Estimates, from a fitted model

Columns: ML-estimated energy of formation [eV/atom]; ML-estimated mean atomic volume [Å³ per atom]; ML-estimated Youngs modulus [GPa]; ML-estimated compression modulus [GPa]; ML-estimated characteristic Debye temperature [K]
NH₄Ga(SeO₄)₂ | -1.0, 11.23, 44.6, 31.4, 320
Ga₂P | -0.30, 20.3, 100, 61, 340
Ca₆ZnSi₂MoO₁₄ | -3.0, 13.13, 107, 97, 460
EuBr₂ | -2.4, 31.8, 32.5, 28.8, 160
SiZr₂F₁₂ | -3.8, 13.36, 70, 45.0, 380
Cs11NaLaCe3Cl24 | -2.5, 37.0, 21.2, 17.1, 150
Sr₂La₂W₂O₁₁ | -3.1, 14.38, 123, 100, 350
MnCoSbSeO₈ | -1.4, 12.82, 94, 75, 370